All results below come from a machine-learned surrogate that estimates what the named method would give; none is a calculation or measurement. Some random noise has been added.

The table lists the ML-predicted r2SCAN segregation energy (final minus initial energy as the dopant leaves the semiconductor interior for the best interface site) for a single Si atom replacing Ge at an interface site in the Zr5Si3/Ge(110) stack (remark: an idealized interface) as -0.1 eV.
The ML-predicted r2SCAN value of the dopant segregation energy (positive if the dopant prefers the semiconductor interior to every interface site) for an interface between Ni2Ge (Co2Si type) and Si(110) containing B at an interstitial site (remark: an idealized interface) is -3.5 eV.
We consider the Sn(100)/tugarinovite-type MoO2(-101) interface with C at a coverage of 2/3 ML (remark: this method has passed no lab check, and failed one on pairs that react), for which the ML-predicted r2SCAN+rVV10 impurity-modified work of separation is 0.7 J/m2.
In ML-predicted HSE06, the total cluster binding energy associated with the vacancy-centred Te2AsV cluster in silicon (remark: all defects neutral) is 7.44 eV.
Modelling substitutional Na adjacent to Zr on the Si sublattice in Si with ML-predicted HSE06, one finds that the pair binding energy (neutral charge states, negative if unbound) is 2.4 eV.
When the Sb(0001)-on-C-ended W2C(110) (ζ-Fe2N structure) interface carrying an amount of S equivalent to 1.88 ML (remark: this method has passed no lab check, and failed one on pairs that react) is treated with ML-predicted r2SCAN+rVV10, the relaxed interfacial work of separation is 0.4 J/m².
With the ML-predicted r2SCAN functional, the segregation energy (best interface site versus semiconductor bulk, negative values favour pile-up) for an extra Au atom between lattice sites at the V3Si/Si(110) interface (remark: an idealized interface) works out to -2.51 eV.
Evaluating the pairwise binding energy for the nearest-neighbour configuration of Te occupying one Ge site and one O atom in an interstitial position in germanium (remark: all defects neutral) with ML-predicted HSE06 gives 0.7 eV.
With the ML-predicted r2SCAN functional, the interfacial segregation energy for an interface between Pd3B and Si(001) containing one Be atom in place of a host Si atom (remark: an idealized interface) works out to about -2.18 eV.
In this work, the binding energy (energy released when two neutral defects form a neutral pair) for the 1NN complex of Al substituting for Zn with the Ga_Zn substitutional defect in zinc-blende ZnTe at the ML-predicted HSE06 level is about 0.4 eV.
Within the ML-predicted HSE06 approximation, the neutral-pair binding energy (positive when the pair is more stable than its separate neutral parts) for a single Pt interstitial next to interstitial Zr in Si takes the value 1.3 eV.
The table lists the ML-predicted r2SCAN+rVV10 work of separation for In(101) bonded to HfC(001) (rock salt structure) with 10.2 atoms/nm² of O in between (remark: this method has passed no lab check, and failed one on pairs that react) as 2.25 J/m2.
At the ML-predicted r2SCAN level, the interfacial dopant segregation energy for substitutional P placed at the Sn (white tin)-on-Si(001) interface (remark: an idealized interface) is -0.9 eV.
For a layer of CuAu(101) on a substrate of TaB(111) (CrB structure) with C at a coverage of 0.88 ML sandwiched between them (remark: this method has passed no lab check, and failed one on pairs that react), the film-substrate work of separation (including relaxation, with the impurity remaining on the surface where it is more stable) at the ML-predicted r2SCAN+rVV10 level of theory is 1.48 J/m².
